Estimates for ideal, clean interfaces

1. VNi3 (101) [I4/mmm] on top of Pt2Ge3 (001) [Pnma]: surrogate r2SCAN+rVV10 work of separation 3.77 J/m²
2. ScPt (110) [Pm-3m] on top of YB2 (11-20) [P6/mmm]: surrogate r2SCAN+rVV10 work of separation 2.59 J/m²
3. CoGa3 (001) [P4_2/mnm] on top of ScAuSn (100) [F-43m]: surrogate r2SCAN+rVV10 (remark: this method failed a lab check: work of separation) work of separation 2.65 J/m²
4. Fd-3m Mg2GeO4(110) on I4mm Pb2ZrTiO6(100) [perovskite (110)]: surrogate r2SCAN+rVV10 work of separation 3.22 J/m²
5. Rh (001)/ZrO2 (−111) (baddeleyite type): surrogate r2SCAN+rVV10 (remark: this method failed a lab check: a work of adhesion's change between two substrates) work of separation 1.64 J/m²
6. Rh (100) [Fm-3m] on top of AlAs (111)B [F-43m]: surrogate r2SCAN+rVV10 (remark: this method failed a lab check: work of separation) work of separation 3.76 J/m²
7. Fd-3m ZnFe2O4(100) on Pnma YCuS2(100): surrogate r2SCAN+rVV10 work of separation 1.25 J/m²
8. Pt2Si3 (10-10) [P6_3/mmc] on top of NdSe (100) [Fm-3m]: surrogate r2SCAN+rVV10 work of separation 1.71 J/m²
9. BaPd (010) [Cmcm] on top of CoGe (110) [C2/m]: surrogate r2SCAN+rVV10 work of separation 1.77 J/m²
10. I4/mmm La2O2Te(103) on P42/mnm GeO2(110): surrogate r2SCAN+rVV10 work of separation 1.05 J/m²
11. CuAu3 (111) [Pm-3m] on top of LaCuOS (001) [P4/nmm]: surrogate r2SCAN+rVV10 (remark: this method failed a lab check: work of separation) work of separation 1.5 J/m²
12. MoP (10-10) [P-6m2] on top of NbPd3 (001) [I4/mmm]: surrogate r2SCAN+rVV10 work of separation 3.87 J/m²
13. Pm-3m ScAl3(100) on Pm-3m AuZn(110): surrogate r2SCAN+rVV10 work of separation 2.48 J/m²